Calculated results with some random noise added

Q: What does approximate HSE06 hybrid DFT give for an arsenic vacancy defect adjacent to substitutional oxygen on the arsenic site (VAs–OAs) in gallium(III) arsenide (GaAs) (remark: O_As–v_As(-2) can rearrange into a lower defect; the host may rearrange around O_As–v_As(-2); O_As–v_As can rearrange into a lower defect; the host may rearrange around O_As(-1); v_As can rearrange into a lower defect)?
A: The binding energy for (O$_\text{As}$-Vac$_\text{As}$)[2-] formed from O$_\text{As}$[-] + Vac$_\text{As}$[-] (positive if bound) is 0.66 eV.

Q: What does approximate HSE06 hybrid DFT give for substitutional magnesium on the gallium site adjacent to substitutional magnesium on the gallium site (MgGa–MgGa) in monoclinic gallia?
A: The binding energy for neutral pair from neutral constituents (positive if bound) is -0.04 eV.

Q: What does approximate HSE06 hybrid DFT give for C on Al's site next to F on O's site in α-Al2O3 (R-3c) (remark: C_Al–F_O can rearrange into a lower defect)?
A: The binding energy for (C$_\text{Al}$-F$_\text{O}$)[+] formed from C$_\text{Al}$[0] + F$_\text{O}$[+] (positive if bound) is 1.16 eV.

Q: What does approximate HSE06 hybrid DFT give for substitutional zirconium on the hafnium site adjacent to substitutional strontium on the hafnium site (ZrHf–SrHf) in orthorhombic hafnium dioxide (HfO$_2$) (Pca2$_1$, no. 29)?
A: The binding energy for neutral pair from neutral constituents (positive if bound) is -0.04 eV.